Machine-learning estimates, not calculations

LiCl(100) on LaN(100) by surrogate r²SCAN+rVV10 -> work of separation per unit area 0.8 J/m²